Surrogate-model predictions

At the surrogate r2SCAN+rVV10 level, R-3 BaSnF6(01-12) on R-3 SbI3(10-11) shows an ideal work of separation of 0.25 J/m².
According to surrogate r2SCAN+rVV10, ThIr$_5$(10$\bar{1}$0) on Au(111) has an ideal work of separation of 3.16 J/m².
At the surrogate r2SCAN+rVV10 level, hexagonal YSi$_2$(10$\bar{1}$0) on SrS$_2$(001) (remark: this method failed a lab check: work of separation) shows an ideal work of separation of 1.42 J/m².
According to surrogate r2SCAN+rVV10, BaPdS$_2$(110) on Dy$_2$O$_2$Te(101) has an ideal work of separation of 0.88 J/m².
According to surrogate r2SCAN+rVV10, F-43m ScPdSb(110) on Fm-3m SrS(100) has an ideal work of separation of 0.81 J/m².
According to surrogate r2SCAN+rVV10, Pm-3m VTc(110) on Pnma GdAlO3(001) (remark: this method failed a lab check: work of separation) has an ideal work of separation of 2.39 J/m².
At the surrogate r2SCAN+rVV10 level, Co$_2$MnGa(110) on Ti$_3$Se$_4$(10$\bar{1}$0) shows an ideal work of separation of 1.89 J/m².
According to surrogate r2SCAN+rVV10, Fm-3m SrS(100) on Fm-3m PbF2(111) has an ideal work of separation of 0.63 J/m².
At the surrogate r2SCAN+rVV10 level, ThNi$_2$(0001) on BeS(100) (remark: this method failed a lab check: work of separation) shows an ideal work of separation of 1.98 J/m².
At the surrogate r2SCAN+rVV10 level, Pnma PtGe(011) on Cmcm YGe(111) shows an ideal work of separation of 1.86 J/m².
According to surrogate r2SCAN+rVV10, Ni$_2$Si(100) on BiGaO$_3$(100) (remark: this method failed a lab check: work of separation) has an ideal work of separation of 1.75 J/m².
At the surrogate r2SCAN+rVV10 level, SmRh(100) on NaF(100) (remark: this method failed a lab check: work of separation) shows an ideal work of separation of 0.72 J/m².
At the surrogate r2SCAN+rVV10 level, Sc$_5$Ge$_3$(0001) on BaZnOS(011) (remark: this method failed a lab check: work of separation) shows an ideal work of separation of 1.92 J/m².
At the surrogate r2SCAN+rVV10 level, I4/mcm Hf2Si(211) on Cmcm BaPd(010) shows an ideal work of separation of 1.62 J/m².
According to surrogate r2SCAN+rVV10, P63/mmc Ta2AlC(0001) on Pnma BaI2(100) (remark: this method failed a lab check: work of separation) has an ideal work of separation of 0.92 J/m².
According to surrogate r2SCAN+rVV10, BiAlO$_3$(11$\bar{2}$0) on Sr$_3$BiN(110) has an ideal work of separation of 1.45 J/m².